Estimated by a model fitted to DFT

* Pmmn Cu3Al(100) on P-1 CaGe2O5(010): ML-predicted r2SCAN+rVV10 (remark: this method failed a lab check: work of separation) work of separation per unit area 0.95 J/m^2
* Au(001)/WB(110) (α-MoB structure) interface: ML-predicted r2SCAN+rVV10 (remark: this method has passed no lab check, and failed one on pairs that react) interface separation energy 2.55 J/m^2
* tetragonal Pr2O2Te(101) with a fcc Al(110) overlayer: ML-predicted r2SCAN+rVV10 (remark: this method failed a lab check: work of separation) work of separation per unit area 0.84 J/m^2
* Cmcm NiB(111) on P63/mmc Co(10-11): ML-predicted r2SCAN+rVV10 work of separation per unit area 4.49 J/m^2
* rhombohedral MgAl2Se4(0001) with a rhombohedral Sb(0001) overlayer: ML-predicted r2SCAN+rVV10 (remark: this method failed a lab check: work of separation) work of separation per unit area 0.22 J/m^2
* orthorhombic TlAgTe(100) with an orthorhombic LaRh(010) overlayer: ML-predicted r2SCAN+rVV10 (remark: this method failed a lab check: work of separation) work of separation per unit area 1.26 J/m^2
* cubic ZrRu(111) with a fcc Au(111) overlayer: ML-predicted r2SCAN+rVV10 work of separation per unit area 3.38 J/m^2
* hexagonal Sr(0001) with a C49 ZrSi2(001) overlayer: ML-predicted r2SCAN+rVV10 work of separation per unit area 1.62 J/m^2
* rhombohedral CsICl2(01-12) with a hexagonal NbSi2(0001) overlayer: ML-predicted r2SCAN+rVV10 (remark: this method failed a lab check: work of separation) work of separation per unit area 1.06 J/m^2
* tetragonal Zr3Te(110) with a tetragonal FePt(001) overlayer: ML-predicted r2SCAN+rVV10 work of separation per unit area 5.07 J/m^2
* PbFCl-type BaHCl(001) with a cubic SrTiO3(100) overlayer: ML-predicted r2SCAN+rVV10 work of separation per unit area 0.44 J/m^2
* tetragonal PtS(101) with a fcc Ag(110) overlayer: ML-predicted r2SCAN+rVV10 (remark: this method failed a lab check: work of separation) work of separation per unit area 1.49 J/m^2